Estimated by a model fitted to DFT

{"compound": "theta-Al2O3", "system": "Cl substituting for O next to W on the Al site", "method": "ML-predicted HSE06", "remark": "shallow levels aren't counted", "thermodynamic charge transition level (+3/+2) from the valence band [eV]": 2.17}